crystal, space group, case, method, remark, result
rhombohedral Ba₁₂Tb₂YCu₃Pt₅, #160, "single Tb ↔ Pt site swap, charge: 0", ML-DFT (r2SCAN), -, energy cost of swapping two nearby atoms 2.3 eV
a-(SiO₂)₀.₉₂(SrO)₀.₀₈, -, -, ML-DFT (r2SCAN), a learned potential made the glass, estimated E_gap (incl. tail states) 4.6 eV
Cd4Te2SeS, I-4, "(100) surface, from the bulk band edges", ML-r2SCAN+rVV10, -, E_vac − E_VBM 5.8 eV
amorphous Si89Ti8Al3 oxynitride with 12% N, -, -, ML-DFT (r2SCAN), a learned potential made the glass, ΔE_f -2.7 eV per atom
tetragonal BaScMg₂(111) surface, #123, -, ML-r2SCAN+D4, -, E_vac − E_F 2.9 eV
crystalline TaRu on amorphous ZrO2, -, -, ML-DFT (r2SCAN), a learned potential made the glass, unrelaxed work of separation 3.6 J/m2
Ta, Im-3m, dilute Te solute, ML-DFT (r2SCAN), -, solution energy relative to the elemental solute 0.2 eV
tetragonal Sr₂YPt₄Ga₃, #115, -, ML-DFT (r2SCAN), -, elastic shear modulus 23 GPa
Na2AlBO4, R3m, -, ML-GW (G0W0@r2SCAN), -, estimated VBM–CBM gap 7.2 eV
hexagonal Ca₂Hf₂AlInCu₂, #194, -, ML-DFT (r2SCAN), -, estimated VBM–CBM gap 0.0 eV
a-(ZnO)₀.₇₇₅(In₂O₃)₀.₁₂₄(SnO₂)₀.₁₀₁, -, -, ML-r2SCAN+rVV10, a learned potential made the glass, Young's modulus 101 GPa
a-Ge₄₂As₂₂Te₃₆, -, -, ML-r2SCAN+rVV10, a learned potential made the glass, energy of formation 0.1 eV per atom
Cr, Im-3m, dilute Au solute, ML-DFT (r2SCAN), -, solution energy relative to the elemental solute 1.0 eV
bcc Nb, -, dilute Sc impurity, ML-DFT (r2SCAN), -, solution energy relative to the elemental solute 0.6 eV
brenkite (Ca₂(CO₃)F₂), -, -, ML-DFT (r2SCAN), -, high-frequency dielectric constant 2.5
trigonal CuBiIr₂O₈, #150, -, ML-DFT (r2SCAN), -, E_form -0.8 eV per atom
tetragonal Al, #141, dilute Ag impurity, ML-DFT (r2SCAN), -, solution energy relative to the elemental solute 0.2 eV
triclinic TiO₂(N₂O₄), #2, -, ML-r2SCAN+U, -, hole effective mass m_h* 4 m₀
titanium carbide (100) contact to single-layer MoSSe (S side down), -, -, ML-r2SCAN+rVV10 with HSE06 band edges, this method failed a lab check, n-type Schottky barrier height 0.4 eV
amorphous Sc0.5Pr0.5O1.09N0.27 on 4H-SiC, -, -, ML-r2SCAN with hybrid band edges, a learned potential made the glass; this method failed a lab check; 4f levels left out, ΔE_c (Sc₀.₅Pr₀.₅O₁.₀₉N₀.₂₇ relative to 4H-SiC) 0.1 eV
rhenium trioxide on a silicon(111) substrate, -, -, ML-r2SCAN with HSE06 band edges, this method failed a lab check, n-type Schottky barrier height 0.5 eV
monoclinic La₂W₃PdTi₄, #5, -, ML-DFT (r2SCAN), -, free-carrier plasma frequency 2.5 eV
Sc3FeC4 on GaP(110), -, -, ML-r2SCAN with HSE06 band edges, this method failed a lab check, n-type Schottky barrier height 1.0 eV
Sr4TiO6, R-3c, -, ML-DFT (r2SCAN), -, mean κ_lat at 300 K with no phonon–isotope scattering (r2SCAN phonon BTE) 3.1 W m-1 K-1